Estimated by a model fitted to DFT

According to ML-r2SCAN, Fe migration by the vacancy mechanism in HfO2 (Pca21) (polar orthorhombic, on Hf's site, paired with a vacancy of Hf, charge 0) has a long-range migration barrier of 2.87 eV.